Output of a DFT surrogate.

ML-r²SCAN+rVV10 run on film of Pm-3m Pd3Sn (111) on Cmc21 Ag2GeS3 (100) finished: interface dipole = -0.17 eV
ML-r²SCAN+rVV10 run on Fddd Ag2SO4(111) on P31c Ge3N4(10-10) finished: interface dipole = -0.39 eV